Surrogate-model predictions for materials that may not exist.

Calculations on a solid solution of zirconium in ruthenium at a temperature of 850 K with ML-DFT-r2SCAN yield a free energy of grain boundary segregation of -0.61 eV.